ML estimates for real and hypothetical materials:

an ML model of the study of a defect (r²SCAN, against HSE06's band edges) run on Ba3Sr8Si11O33 (P-1), interstitial H (remark: further charges may be stable) finished: defect formation energy for a midgap Fermi level, minimized over the allowed atomic chemical potentials = 0.96 eV
an ML model of the study of a defect (r²SCAN+rVV10, against HSE06's band edges, with one trapped carrier's self-interaction removed) run on MnSrSn2P4 (P2, No. 3), Se_P defect (remark: further charges may be stable) finished: defect formation energy for a midgap Fermi level, minimized over the allowed atomic chemical potentials = 1.17 eV
ML-r²SCAN+rVV10 with HSE06 band edges run on AcCl3 (actinium trichloride) (P63/m, No. 176), Pd_i defect, defect formation energy minimized over growth conditions (remark: further charges may be stable) finished: formation energy (E_F = E_g/2) = 1.62 eV
ML-r²SCAN with HSE06 band edges run on KLaTeO5 (Pnma), Mg on La's site, in the growth that favours it most (remark: further charges may be stable) finished: formation energy (E_F = E_g/2) = 1.71 eV
ML-r²SCAN with HSE06 band edges run on YSc7N8 (Cm, No. 8), V_N defect, defect formation energy minimized over growth conditions (remark: further charges may be stable) finished: formation energy (E_F = E_g/2) = -1.15 eV
ML-r²SCAN with HSE06 band edges run on La2MgGeO6 (R-3, No. 148), Mn_Mg defect, defect formation energy minimized over growth conditions (remark: further charges may be stable) finished: formation energy (E_F = E_g/2) = -0.07 eV
ML-r²SCAN with HSE06 band edges run on BaNiO3 (P63/mmc), P on O's site, in the growth that favours it most (remark: further charges may be stable) finished: formation energy (E_F = E_g/2) = 6.45 eV
ML-r²SCAN with HSE06 band edges run on Nb2O5 (C2/m), W on Nb's site, in the growth that favours it most (remark: further charges may be stable) finished: formation energy (E_F = E_g/2) = -1.04 eV